Estimated by a model fitted to DFT

ML-predicted r²SCAN+rVV10 run on L10 MnPt(110) grown on cubic YIr2(110) finished: interfacial work of separation = 3.92 J/m²
ML-predicted r²SCAN+rVV10 run on P6/mmm NdGa2(10-11) on P-421m BaSe3(100) (remark: this method failed a lab check: work of separation) finished: interfacial work of separation = 2.01 J/m²
ML-predicted r²SCAN+rVV10 run on orthorhombic ScGe2(021) grown on rhombohedral Ni3S2(10-11) finished: interfacial work of separation = 1.65 J/m²
ML-predicted r²SCAN+rVV10 run on rhombohedral Bi(0001) grown on trigonal AgScSe2(10-12) (remark: this method failed a lab check: work of separation) finished: interfacial work of separation = 0.44 J/m²
ML-predicted r²SCAN+rVV10 run on rhombohedral AgScO2(01-12) grown on hexagonal MnTe(10-10) finished: interfacial work of separation = 0.7 J/m²
ML-predicted r²SCAN+rVV10 run on CaCu5-type YCo5(10-10) grown on tetragonal ZrO2(001) (remark: this method failed a lab check: work of separation) finished: interfacial work of separation = 1.8 J/m²
ML-predicted r²SCAN+rVV10 run on tetragonal ScVO4(110) grown on rhombohedral BaGeF6(11-20) finished: interfacial work of separation = 0.38 J/m²
ML-predicted r²SCAN+rVV10 run on α-V2C(110) grown on SiO2(100) (I-42d) (remark: this method failed a lab check: work of separation) finished: interfacial work of separation = 3.28 J/m²
ML-predicted r²SCAN+rVV10 run on rhombohedral NaLuS2(0001) grown on tetragonal Ag2BaGeS4(100) finished: interfacial work of separation = 0.29 J/m²
ML-predicted r²SCAN+rVV10 run on Ti(0001) on HfSiO4(101) (zircon type) (remark: this method failed a lab check: a work of adhesion's change between two substrates) finished: interfacial work of separation = 2.4 J/m²
ML-predicted r²SCAN+rVV10 run on fcc Cu(111) grown on rhombohedral TlBiS2(10-11) (remark: this method failed a lab check: work of separation) finished: interfacial work of separation = 1.29 J/m²
ML-predicted r²SCAN+rVV10 run on cubic LaRh2(110) grown on antifluorite Na2O(110) (remark: this method failed a lab check: work of separation) finished: interfacial work of separation = 1.73 J/m²
ML-predicted r²SCAN+rVV10 run on cubic ScB12(111) grown on C15 LuIr2(111) finished: interfacial work of separation = 6.04 J/m²
ML-predicted r²SCAN+rVV10 run on monoclinic Ta6S(001) grown on trigonal BaSb2O6(10-11) (remark: this method failed a lab check: work of separation) finished: interfacial work of separation = 4.09 J/m²
ML-predicted r²SCAN+rVV10 run on rhombohedral Bi(01-12) grown on β-BeO2H2(001) (remark: this method failed a lab check: work of separation) finished: interfacial work of separation = 0.26 J/m²
ML-predicted r²SCAN+rVV10 run on Fm-3m Pt(111) on P-31m Li2ZrF6(10-10) (remark: this method failed a lab check: work of separation) finished: interfacial work of separation = 0.43 J/m²